Surrogate-model predictions

We ran surrogate HSE06 on a nearest-neighbor pair of a V_Te vacancy and a Mg atom occupying a Zn site in ZnTe (F-43m) (remark: shallow levels aren't counted) and found that its energy of the +2/0 transition above the valence band top is 0.97 eV.

We ran estimated HSE06 on the W_Ga-V_Ga complex in β-Ga2O3 (remark: shallow levels aren't counted) and found that its 0/-1 thermodynamic level (from VBM) is 2.74 eV.

When a complex of a single Ta atom replacing Hf and one Be atom in place of a host Zr atom at nearest-neighbour separation in HfZrO4 (Pc) (an ordered alloy) is calculated with surrogate HSE06 (remark: shallow levels aren't counted), the location of ε(+2/+1) above the valence band edge is 0.73 eV.

When a complex of O occupying one N site and Re at a site normally held by Al at nearest-neighbour separation in wurtzite AlN (P63mc) is calculated with ML-estimated HSE06 (remark: shallow levels aren't counted), the -1/-2 thermodynamic level (from VBM) is 5.36 eV.